Approximate values from a learned model for possibly hypothetical materials (not calculations):

ML-r²SCAN with HSE06 band edges run on Mg2Er on diamond(110) (remark: this method failed a lab check; 4f levels left out) finished: Schottky barrier height for electrons = 4.27 eV
ML-r²SCAN with HSE06 band edges run on WB2 on top of CdTe (001) (remark: this method failed a lab check) finished: Schottky barrier height for electrons = 0.32 eV
ML-r²SCAN with HSE06 band edges run on ZrIr2 on top of ZnO (10-10) (remark: this method failed a lab check) finished: Schottky barrier height for electrons = -0.27 eV
ML-r²SCAN with HSE06 band edges run on ScAu on top of Ge (001) (remark: this method failed a lab check) finished: Schottky barrier height for electrons = 0.25 eV
ML-r²SCAN with HSE06 band edges run on YZn12 on top of GaN (000-1) (remark: this method failed a lab check) finished: Schottky barrier height for electrons = 1.27 eV
ML-r²SCAN with HSE06 band edges run on MoIr on top of SiGe (110) (remark: this method failed a lab check) finished: Schottky barrier height for electrons = 0.72 eV
ML-r²SCAN with HSE06 band edges run on ZrCr2 on top of Si (111), with Se segregated at the interface (remark: this method failed a lab check) finished: Schottky barrier height for electrons = 0.38 eV
ML-r²SCAN with HSE06 band edges run on ScNiSi on top of 4H-SiC (0001) (remark: this method failed a lab check) finished: Schottky barrier height for electrons = 1.29 eV